Approximate values from a learned model for real and hypothetical materials (not first-principles results):

| Formula | Symmetry | Functional | Bulk modulus K [GPa] |
|---|---|---|---|
| orthorhombic Rb4N3F | Cmmm | ML-r2SCAN+rVV10 | 21 |
| Cs3Ga4Cu9O12 | P21/c | ML-DFT (r2SCAN) | 42 |
| monoclinic MnMg8Nd14Se | Cm | ML-r2SCAN+rVV10 | 39 |
| tetragonal Sc4In2GaNi8Au | P-4m2 | ML-DFT (r2SCAN) | 140 |
| tetragonal Li2CuSbSe4 | I-42m | ML-DFT (r2SCAN) | 38 |
| triclinic C15H13GeNO5 | P-1 | ML-r2SCAN+rVV10 | 16 |
| Li2YAlAgP4 | P3m1 | ML-DFT (r2SCAN) | 67 |
| orthorhombic MgNiIn2 | Cmcm | ML-DFT (r2SCAN) | 77 |
| tetragonal ordered Hf0.5Ti0.5Ag | I4/mmm | ML-DFT (r2SCAN) | 120 |
| monoclinic Ti6In2GaN7 | Cc | ML-DFT (r2SCAN) | 149 |
| rhombohedral ordered Mg0.25Zn0.75O | R3m | ML-DFT (r2SCAN) | 144 |
| triclinic Sm2In2Te3O15 | P1 | ML-DFT (r2SCAN) | 140 |